Approximate values: calculated results with some random noise added.

Method: approximate HSE06; property: energy of the highest-lying transition state in which the impurity atom moves; structure: diffusion of S-site N via S vacancies in tungsten disulfide (P6₃/mmc, bulk 2H, charge state +1); value: 3.56 eV.
Question: For a V_Ga-Ge_Ga pair in wurtzite gallium nitride, what is the ε(+/0) − E_v in approximate r²SCAN? Answer: about 0.80 eV.
This section concerns Hf hopping between interstitial positions in STO (I4/mcm, tetragonal, charge state +4), whose 3D migration energy barrier E_m in approximate HSE06 is 3.29 eV.
For diffusion of O-site S via O vacancies in hafnia (Pca2₁, polar orthorhombic, charge state 0) (remark: At the highest saddle the closed shell isn't the lowest electronic state), the upper bound to the energy barrier for migration in three dimensions expected from approximate r²SCAN is about 2.94 eV.
The predicted VBO (LaInO₃ relative to CaNb₂O₄) for orthorhombic LaInO₃(110) on top of orthorhombic CaNb₂O₄(010), using approximate r2SCAN+rVV10 with HSE06 band edges, is about -2.9 eV.
Next is the Ni host with Mn solute at T = 750 K, where approximate r²SCAN puts the lowest site segregation energy ΔE_seg at about 0.02 eV.
Turning to Cu hopping between interstitial positions in hafnium silicate (I4₁/amd, zircon-type, charge state +1), the approximate r²SCAN [0 0 1] migration barrier amounts to about 0.2 eV.
System: Zr migration by the vacancy mechanism in Ag (Fm-3m, fcc, on Ag's site, paired with a vacancy of Ag); functional: approximate r²SCAN; solute–vacancy binding energy E_b (E_b > 0 for attraction): 0.01 eV.
Approximate HSE06 binding energy of the complex for neutral defects (isolated defects minus complex) for a La_Hf-F_O pair in HZO (Pc, an ordered alloy): about 4.58 eV.
If you need the energy of the highest-lying transition state in which the impurity atom moves for diffusion of O-site C via O vacancies in yttria (Ia3̄, bixbyite, charge state 0), approximate r²SCAN gives about 2.43 eV.
The approximate HSE06 prediction for the binding energy of the complex for neutral defects (isolated defects minus complex) of a vacancy of O next to a vacancy of Ti in tetragonal SrTiO3 (I4/mcm) (remark: sensitive to the host's soft mode; the perfect host can distort, which the reference lacks; the host may rearrange around v_O–v_Ti(0); the host may rearrange around v_Ti(0); v_Ti can rearrange into a lower defect) is 5.39 eV.
